compound; symmetry; case; theory; surface energy σ [J m-2]
Ti4WAl3; I4/mmm; (103) surface; ML-DFT-r2SCAN; 2.29